# Neural-network predictions for possibly hypothetical materials (not first-principles results)

ML-DFT (r2SCAN) gives SrLa5In8Th2O24 (100) (P-4m2, #115) a surface energy of 0.95 J/m2.